Estimates for ideal, clean interfaces

surrogate r²SCAN+rVV10 run on Pb (111) on calcium hexaboride-type LaB₆ (111) (remark: this method has passed no lab check, and failed one on pairs that react) finished: work of separation = 0.81 J/m²